At the ML-r2SCAN with HSE06 band edges level, a hydrogen interstitial in CaY$_{2}$S$_{4}$ (Pnma) (at the chemical potential limit most favorable to the defect) (remark: further charges may be stable) shows a formation energy E$_{f}$ of the defect with charge +1 for a Fermi level at the top of the valence band of -0.06 eV.